README: all listed values are machine-learned estimates of what the stated method would give and should not be cited as calculations or measurements. Some random noise has been added.

Using ML-r2SCAN, we find that the segregation energy (dopant energy at the best interface site minus that inside the semiconductor) for ErBi (relaxed from COD 1539423) on Si(111) with In on a host lattice site at the interface (remark: an idealized interface) is about -0.7 eV.
With ML-HSE06, the E_b for neutral pair from neutral constituents (positive if bound) for a molybdenum substitutional complexed with a molybdenum substitutional in diamond-cubic Ge is about 1.3 eV.
We report the ML-HSE06 binding energy of the added interstitial for the vacancy-dopant cluster Ga4V in α-germanium after capturing Zn at an interstitial site (remark: all defects neutral) as 3.5 eV.
The short answer is that the ML-HSE06 association energy (> 0 is attractive) for neutral pair from neutral constituents for the Mg_{Si}–Ge_{Si} complex in Si is 0.13 eV.
